ML estimates for known or invented materials (not first-principles results)

We ran ML-r²SCAN, quasi-harmonic to first order on NaAuHfO3 in P2_1/m and found that its mean linear thermal expansion at 300 K by r2SCAN is 8.2 10⁻⁶/K.
When MgBe3Zn3Si5O17 in Cmcm (temperature: 300) is calculated with ML-r²SCAN, the mean lattice thermal conductivity with one isotope of each element at 300 K by the Boltzmann equation in r2SCAN is 9.1 W/(m K).
We ran ML-r²SCAN+U, with HSE06's ε∞ on Ba3Fe6Co2P9O38 in P2 and found that its static dielectric constant is 10.7.
When amorphous SiO2/HfO2 with an oxide layer of Ge, at 3.6×10¹⁴ cations/cm² is calculated with ML-r²SCAN (remark: a learned potential made the glass; this method failed a lab check; the HfO2 is largely crystalline), the threshold shift is -0.060 V.
When the NaCl(110) (rock salt type)/TiAl(101) interface is calculated with ML-r²SCAN+rVV10 with HSE06 band edges, the electron barrier is 1.69 eV.
When GeCu2Ga5 in I4/mmm is calculated with ML-r²SCAN, the estimated band gap is 0.00 eV.
When Ni2SiSn in Pbca is calculated with ML-r²SCAN, the formation energy is -0.30 eV per atom.
We ran ML-r²SCAN+rVV10 with HSE06 band edges on the Al2SiO5(001) (andalusite type)/Zn(0001) interface and found that its electron barrier is 3.22 eV.
We ran ML-r²SCAN on Hf4BeN2 in Cmcm and found that its estimated band gap is 0.00 eV.
When the CeThO4 (010) surface in Pmmn (from the bulk band edges) is calculated with ML-HSE06, the ionization energy is 6.97 eV.
We ran ML-r²SCAN on 6H-SiC(000-1) covered by Ti4P3 and found that its interface energy is 2.03 J/m².
When orthorhombic IrGe(001) covered by cubic YMg(110), lattice match 4 is calculated with ML-r²SCAN+rVV10 (remark: this method failed a lab check), the work of separation is 3.39 J/m².
We ran ML-r²SCAN on a V(Li)^× center in LiRh3 in Imm2 (Li-rich chemical potentials) and found that its formation energy is 1.95 eV.
When Y4Ti8V6Sn9C9 in C2/c is calculated with ML-r²SCAN, the bulk modulus is 126 GPa.
We ran ML-HSE06 on Ca4HfGe3Te4O24 in P-1 and found that its estimated band gap is 4.49 eV.
We ran ML-r²SCAN on P in Cu at 550 K and found that its free energy of segregation to grain boundaries is -0.87 eV.